crystal; symmetry; functional; hyperbolic bandwidth [eV]
BiY11TeP8; I4/mmm; ML-DFT-r2SCAN; 0.00
CaHf6Ag6Sn4Ir3; Cmmm; ML-DFT-r2SCAN; 0.00
Zr3Zn4PdBa2; P-4m2; ML-DFT-r2SCAN; 0.00
Al2PtCo; P4/mmm; ML-DFT-r2SCAN; 0.00
Au3La2; P4/mmm; ML-DFT-r2SCAN; 0.00
Zn2Ir2W; Cmmm; ML-DFT-r2SCAN; 0.00
Cr2Nb3Fe4; P21/c; ML-DFT-r2SCAN; 0.00
Ni2La2Si3; Cmcm; ML-DFT-r2SCAN; 0.00
RuLa5Si2; Pbam; ML-DFT-r2SCAN; 0.00
CdBaAs2; I4/mmm; ML-DFT-r2SCAN; 1.31
TiInGaSe3; P2_1/m; ML-DFT-r2SCAN; 0.00
La2Pd4AgSb3; P-4m2; ML-DFT-r2SCAN; 0.00